CsNa2I2Cl in Cmcm by ML-r2SCAN+rVV10 → mh* 2.16 mₑ
GeSi3 in P-4m2, As on Ge's site by ML-DD-RSH-CAM (remark: further charges may be stable) → (-1/0) charge transition level above the VBM 1.34 eV